Approximate values from a learned model for real and hypothetical materials (not calculations):

Within ML-r2SCAN+U, monoclinic CoRaF₄ (P2₁, no. 4) is found to have a pressure coefficient of the band gap dE_g/dP of -17 meV/GPa.

Within ML-r2SCAN, triclinic SrCuMgP₂O₈ (P1̄, no. 2) is found to have a pressure coefficient of the band gap dE_g/dP of 2 meV/GPa.